# Properties predicted by machine learning (not calculations)

Crystal; Symmetry; Case; Method; Remark; Result
Al2 C6 Co21; Fm-3m; (100) face; ML-r²SCAN; -; workfunction 4.59 eV
Al1 Cu3 O6; C2/m; -; ML-r2SCAN+U+rVV10; -; estimated Eg 0.47 eV
Pm-3m BaMoO3(111) on Fm-3m HfB12(111); -; -; ML-r2SCAN+rVV10; this method failed a lab check; work per unit area to separate the interface into two free surfaces 4.32 J m-2
C₁₈H₁₃F₃INO₂; P-1; -; ML-r2SCAN+rVV10; -; hole effective mass mp* 10.5 m0
Pa3Rh3Sb4; R3m; -; ML-r²SCAN; -; r2SCAN-calculated ε_inf 29.0
Cu1 La1 O2; P6₃/mmc; neutral V_O defect, O-rich; ML-r2SCANh; -; E_f 5.34 eV
P42/mnm SnO2(100) on Cmcm Ca3VN3(010); -; -; ML-r2SCAN+rVV10 with HSE06 band edges; -; valence-band edge of SnO₂ above that of Ca₃VN₃ -3.03 eV
RbTlSiHgTe2S2; P-1; -; ML-r²SCAN; -; r2SCAN-calculated ε_inf 6.31
Ba2 Te4 Zr1; P2₁/m; (10-1) face; ML-r2SCAN+rVV10; -; γ_surf 0.32 J m-2
N1 O4 Zn1; P4₂/m; -; ML-r2SCAN+U+rVV10; -; shear modulus of elasticity 8.7 GPa
C₁₃H₁₅Cd₂O₆BiSe₂; P-1; -; ML-r2SCAN+rVV10; -; E_form -0.39 eV/atom
α-cristobalite gallium(III) phosphate; -; (110) face; ML-r²SCAN; -; γ_surf 0.86 J m-2